Output of a DFT surrogate for possibly hypothetical materials

Calculations on CsHgAsSe₃ (P2₁/c, no. 14) with ML-DFT-r2SCAN yield an effective mass of a hole (m*h) of 2.33 mₑ.